At the ML-r2SCAN level, rhombohedral Ca₂CuO₂Cl (R3̄m) (remark: without LO-TO splitting) shows a maximum zone-center phonon frequency (no LO-TO splitting) of 641 1/cm.
According to ML-r2SCAN, orthorhombic LaAl₂Ge₂ (Pnma) (remark: without LO-TO splitting) has a maximum zone-center phonon frequency (no LO-TO splitting) of 341 1/cm.